Approximate values: calculated results with some random noise added.

Within approximate HSE06+SOC, the electron Schottky barrier shift ΔφBn for the Ga-doped a-Ti₀.₅₀(Si,Ge)0.50/Si₀.₅Ge₀.₅ contact (wide-cell sample 3, dopant on Ge site 5 in plane 5, with 3 Ge and 1 Si neighbors) comes to 0.44 eV.
Approximate HSE06 (Ansatz, unrelaxed) predicts the electron Schottky barrier shift ΔφBn for sample 4 of the a-Ti₀.₃₃(Si,Ge)0.67/Si₀.₅Ge₀.₅ contact stack with B in place of Si in the amorphous layer (site 7, coordination shell of 4 Ti, 2 Ge and 2 Si) to be about 0.1 eV.
The approximate r²SCAN (Ansatz, on VASP's structure) data give the electron Schottky barrier shift ΔφBn for As replacing Si in atomic plane 2 of the interface between amorphous Ti₀.₅₀Si₀.₅₀ and Si (site 7, coordinated to 2 Ti and 4 Si, wide sample 1) as 0.04 eV.
The approximate r²SCAN (VASP, relaxed) electron Schottky barrier shift ΔφBn for C for Si in plane 4 (site 1, with 1 Ge and 3 Si as neighbours) at a contact of amorphous Ti0.33(Si,Ge)0.67 on Si0.5Ge0.5, sample 4 is about 0.0 eV.
